Estimates, from a fitted model

Table. ML-estimated band gap energy [eV].
Ge0.95Si0.05S2: 3.43
K2Sn3OF12: 5.94
ZnAg₂SnTe₃S: 0.94
Rb₃Te₃Sn: 1.66
YPSe₃O: 2.38
Cs₁.₇Rb₀.₃SnI₄Br₂: 1.48
KHoHgO₃: 3.58
Cu₃Te₀.₃W₀.₇O₆: 1.93